Estimates, from a fitted model

For each compound: ML-estimated elastic constant C12 [GPa]; ML-estimated incompressibility [GPa]; ML-estimated formation enthalpy [eV/atom]; ML-estimated highest optical phonon frequency [cm⁻¹]; ML-estimated total thermal conductivity [W/(m K)]
CsNaAlH5 is 8 20 -0.29 1600 1.71
K2Pt0.99Pb0.01Br6 is 12 15 -1.1 250 0.67
Ti0.8Er0.2B1.97 is 60 230 -1.0 880 65
Mn0.06Ga0.94N is 130 200 -0.70 690 41.5
Mg0.96Mn0.04O2H2 is 44 41 -1.9 4000 12.9
In6O is 34 40 -0.34 300 8.1
Ag0.9Ge0.1 is 74 100 0.02 160 63
cubic W0.96Fe0.04 (space group #229) is 210 320 0.01 260 72
Mg0.2Cd0.8 is 39 47 -0.03 170 66
CdH2 is 25 28 0.17 1400 3.70
YCr is 32 63 0.07 210 5.9
AgIn0.9Bi0.1Se2 is 44 47 -0.42 210 0.52
Mn2Al2O7 is 120 190 -2.5 780 7.3
Ca0.41Pr1.59CoO4 is 100 140 -2.9 680 2.18
Ni2.9184Cu0.1216Al0.88Ta0.08 is 150 180 -0.39 350 23.4
Ti3GeC3H is 110 160 -0.64 1200 24.5
MnPdF6 is 6.3 25 -2.1 590 2.74
TaNbMo is 160 230 -0.12 270 60
B0.95Au0.05 is 110 200 -0.04 1200 58
BaSm is 13 16 -0.03 89 9.4
Tb0.4Ce0.6 is 20 26 -0.07 160 6.7
Cs2NdAgCl6 is 18 26 -2.2 280 0.440
B0.92Al0.08As is 72 130 -0.15 730 272
Mn0.1Ca0.9F2 is 54 90 -4.1 410 4.17